Estimated by a model fitted to DFT

| crystal | space group | system | method | remark | result |
|---|---|---|---|---|---|
| 4H-silicon carbide | - | carbon vacancy paired with a fluorine interstitial | surrogate DFT-HSE06 | - | binding energy of the complex for V(C)⁰ + F(i)⁻ → (V(C)–F(i))⁻ (energy cost of separating the pair) 1.97 eV |
| alpha-aluminum oxide | - | beryllium replacing aluminum paired with carbon replacing aluminum | ML-DFT-HSE06 | - | binding energy of the complex for neutral defects (energy cost of separating the pair) 4.59 eV |
| HZO | Pc | indium replacing zirconium paired with magnesium replacing zirconium, ordered alloy | surrogate DFT-HSE06 | - | binding energy of the complex for Fermi level at the host's own trapped hole's level (energy cost of separating the pair) 0.79 eV |
| IGZO | P2/m | calcium replacing zinc paired with an oxygen self-interstitial, ordered alloy | estimated DFT-HSE06 | - | binding energy of the complex for Ca(Zn)⁰ + O(i)⁺ → (Ca(Zn)–O(i))⁺ (energy cost of separating the pair) 0.27 eV |
| zinc selenide | - | scandium replacing zinc paired with a nickel interstitial | surrogate DFT-HSE06 | shallow levels aren't counted | (2+/+) thermodynamic transition level above the valence band edge 0.57 eV |
| indium phosphide | - | zinc replacing indium paired with an oxygen interstitial | ML-DFT-HSE06 | - | binding energy of the complex for Zn(In)⁻ + O(i)⁰ → (Zn(In)–O(i))⁻ (energy cost of separating the pair) 0.12 eV |
| C-type yttria | - | potassium replacing yttrium paired with tungsten replacing yttrium | ML-predicted DFT-HSE06 | - | binding energy of the complex for K(Y)²⁻ + W(Y)²⁺ → (K(Y)–W(Y))⁰ (energy cost of separating the pair) 1.44 eV |
| GaAs | F-43m | Ta migration by the interstitial mechanism, zinc-blende, charge +1 | ML-estimated DFT-r2SCAN | - | migration barrier 1.58 eV |
| hexagonal lanthana | P-3m1 | potassium replacing lanthanum paired with silicon replacing oxygen | ML-DFT-HSE06 | - | binding energy of the complex for neutral defects (energy cost of separating the pair) 4.85 eV |
| α-beryllium oxide | - | gallium replacing beryllium paired with a cobalt interstitial | estimated DFT-HSE06 | shallow levels aren't counted | (0/-) thermodynamic transition level above the valence band edge 7.74 eV |
| argutite (germania) | - | molybdenum replacing germanium paired with titanium replacing germanium | ML-estimated DFT-HSE06 | - | binding energy of the complex for Mo(Ge)⁰ + Ti(Ge)⁰ → (Mo(Ge)–Ti(Ge))⁰ (energy cost of separating the pair) 0.17 eV |
| β-silicon nitride | - | indium replacing silicon paired with phosphorus replacing silicon | ML-DFT-HSE06 | - | binding energy of the complex for In(Si)⁻ + P(Si)³⁻ → (In(Si)–P(Si))⁴⁻ (energy cost of separating the pair) -1.21 eV |
| aluminum nitride | - | germanium replacing aluminum paired with a carbon interstitial | estimated DFT-HSE06 | - | binding energy of the complex for neutral defects (energy cost of separating the pair) 2.58 eV |
| α-quartz silica | - | Bi(i) diffusion, q=-1 | ML-predicted DFT-r2SCAN | - | migration barrier 0.54 eV |
| disilicon dinitride oxide | Cmc2_1 | lutetium replacing silicon paired with antisite nitrogen on the oxygen sublattice | estimated DFT-HSE06 | - | binding energy of the complex for Lu(Si)⁻ + N(O)⁰ → (Lu(Si)–N(O))⁻ (energy cost of separating the pair) 0.05 eV |
| ferroelectric orthorhombic hafnia | - | scandium replacing hafnium paired with a chromium interstitial | ML-DFT-HSE06 | shallow levels aren't counted | (3+/2+) thermodynamic transition level above the valence band edge 1.51 eV |